Properties predicted by machine learning for possibly hypothetical materials (not first-principles results).

[ML-r2SCAN+U shifted to the HSE06 gap] GeV2WO8 (I4_1/a): 589 nm absorption coefficient due to k-conserving transitions = 0.1 per μm
[ML-r2SCAN+rVV10] F-43m YNiSb(110)/Cm AlGa3N4(010) [wurtzite (11-20)] stack: d_min (film–substrate) = 2.05 Å
[ML-HSE] Fe3Se4S2(0 1 1) surface (Pm), from the bulk band edges: E_vac − E_CBM = 3.81 eV
[ML-r2SCAN+rVV10 shifted to the HSE06 gap] C5H9RhS2 (P-1): birefringence at a wavelength of 589 nm = 0.43